Values estimated by a neural network for possibly hypothetical materials (not simulated directly)

ML-r2SCAN with HSE06 band edges gives the YTe/AlGaN₂(0001) interface (remark: this method failed a lab check) an electron barrier of 0.86 eV. ML-r2SCAN+rVV10 predicts that Fm-3m Ar(111) on Pbam PbZrO3(001) (remark: this method failed a lab check) has a work of separation of 0.18 J/m². ML-r2SCAN with hybrid band edges gives amorphous Zr0.7Nb0.3O2.15 on GaAs (remark: a learned potential made the glass; this method failed a lab check) an electron barrier of 1.03 eV. ML-DFT-r2SCAN gives tetragonal LaIrCN in P4/nmm a phonon-limited resistivity at 300 K of 32.7 μΩ cm. ML-DFT-r2SCAN gives the HfGe/BAs(001) interface an interface energy of 0.88 J/m². ML-r2SCAN+U gives orthorhombic TlZnMoF₆ in Imma (remark: without LO-TO splitting) a highest zone-center phonon frequency of 558 cm-1. ML-r2SCAN+rVV10 gives monoclinic Cs₄Mg₂AuBr₁₁ in P2₁/c a hole mass of 3.7 m_e. ML-r2SCAN+rVV10 gives BaHfSiO5 in Pcca a predicted band gap of 5.17 eV. ML-r2SCAN with HSE06's shift predicts that Si-Zr-O-N glass (cation ratio Si:Zr = 63:37, N/(N+O) = 0.15) (remark: a learned potential made the glass; this method failed a lab check) has a predicted Tauc gap of 4.52 eV. ML-r2SCAN, quasi-harmonic to first order gives orthorhombic LiHf₂N₃ in Immm a mean linear thermal expansion at 300 K by r2SCAN of 9.3 10⁻⁶/K. ML-r2SCAN+rVV10 predicts that 1L-arsenene/Co(0001) has a unrelaxed work of separation of 1.54 J/m². ML-r2SCAN+rVV10 gives K2Cd2InCl7 in I4/mmm a hole mass of 1.53 m_e.